Crystal	Space group	Functional	n(589 nm)
K14TlY10Sc5S30	C2	ML-r2SCAN shifted to the HSE06 gap	2.34
KMnO2	Pmmn	ML-r2SCAN+U shifted to the HSE06 gap	1.90
Tl2RuCl6	I4/mmm	ML-r2SCAN+rVV10 shifted to the HSE06 gap	2.41
Rb2KZrSeClF4	I4mm	ML-r2SCAN shifted to the HSE06 gap	1.68
K2Rb3CaCeF11	I-4m2	ML-r2SCAN shifted to the HSE06 gap	1.46
Cs3Ir2H9	P63/mmc	ML-r2SCAN shifted to the HSE06 gap	1.87
Ga(SeO3)Br	Pbca	ML-r2SCAN+rVV10 shifted to the HSE06 gap	1.98
Sn2As2O7	C2/c	ML-r2SCAN shifted to the HSE06 gap	2.00